Estimates, from a fitted model

# ML-estimated band gap [eV]; ML-estimated thermal conductivity [W/mK]; ML-estimated volume per atom [Å³]; ML-estimated heat of formation [eV/at.]
MoSe0.26Te1.74 is 0.9 10.3 24.4 -0.38
Fe1.4Ca0.6Bi2O5 is 1.7 1.40 14.41 -1.63
MgAsO3 [R-3, no. 148] is 5.1 5.5 12.21 -2.18
EuCu1.25Li0.75GeSe4 is 2.0 1.08 23.4 -1.02
Rb2Hg3SI12 is 2.2 0.317 41.5 -0.53
TmMgPO is 2.3 4.30 16.51 -2.40
CdCsLaSe3 is 2.7 0.73 33.3 -1.59
Sb4SnSe7 is 0.74 0.74 27.0 -0.30
Sb0.43P0.57 is 0.61 5.1 23.5 -0.03
HPb0.2Ba0.8IO is 3.7 0.83 23.9 -1.81
PbS0.91Se0.09 [Fm-3m, no. 225] is 0.42 1.49 26.4 -0.50
ScPSe4 is 1.6 2.56 25.1 -0.87
Nd3TiSe6Cl [Pnma, no. 62] is 1.0 0.70 24.4 -1.91
Y2Zr1.9Ti0.1S7 is 1.5 1.12 21.2 -2.05
As0.98P0.02RuTe is 0.79 8.2 19.38 -0.40
Cu1.72Ni0.28O [Pn-3m, no. 224] is 2.3 4.29 12.35 -0.68
B2Pb3.8Ca0.2SO10 is 3.6 1.14 14.47 -1.83
In0.4Ga0.6Bi0.0318As0.9682 is 0.69 6.0 24.9 -0.33
Cu2CdSn0.84Ge0.16Te4 [I-4, no. 82] is 0.73 2.16 29.2 -0.26
BeB2O3F2 is 9.2 9.0 9.83 -2.98
ZnTl2(PS3)2 is 2.7 0.68 24.3 -0.51
K0.11V0.3Fe0.7H0.15O2.05 is 1.7 3.37 12.05 -1.93
Li2.85C0.15N is 2.4 4.43 10.76 -0.47
MoCl4 is 1.5 3.15 23.9 -1.02